Neural-network predictions for possibly hypothetical materials (not first-principles results)

Calculations on Li2CaCeSe4 [P2/m] with ML-r²SCAN+rVV10 yield a predicted Eg of 0.9 eV.
With ML-r²SCAN+rVV10, we obtain for a-(Al2O3)0.43(B2O3)0.325(SiO2)0.246 (remark: a learned potential made the glass) an E_form of -2.9 eV per atom.
With ML-r²SCAN+rVV10, we obtain for LaMg3As3 [P63/mmc] an effective mass (holes) of 0.7 m0.
With ML-r2SCAN meta-GGA, we obtain for Co59Zn34B7 metallic glass (remark: a learned potential made the glass) a volumetric mass density of 8.3 g/cm3.
Calculations on Be4ZrN4 [C2/c] with ML-r2SCAN meta-GGA yield a CBM effective mass of 0.7 m0.
Calculations on Cs3IO5 [Cmcm] with ML-r2SCAN meta-GGA yield an effective mass (holes) of 15 m0.
With an ML model of a learned potential, we obtain for a-Ge41Si3Te42S14 a volumetric mass density of 4.8 g/cm3.
Calculations on SrIrO3 [C2/c] with ML-r2SCAN meta-GGA yield a plasma frequency of 1.7 eV.
With ML-r²SCAN+rVV10, we obtain for a (10-13) slab of SrAg2S2 [P-3m1] a valence band maximum below the vacuum level of 4.7 eV.
With ML-DD-r²SCANH with spin-orbit coupling, we obtain for BaTlInSe3 [Cmcm] a predicted Eg of 1.7 eV.
Calculations on ScAlO3(100) covered by hexagonal CdSe(10-10) with ML-r²SCAN+rVV10 with HSE06 band edges yield a valence band offset Ev(film) − Ev(substrate) of 2.4 eV.
With ML-r²SCAN+rVV10 with HSE06 band edges, we obtain for Se on the W site (Se_W) in WThSe4 [P-6m2] (remark: further charges may be stable) a (0/1-) thermodynamic transition level above the valence band edge of 0.8 eV.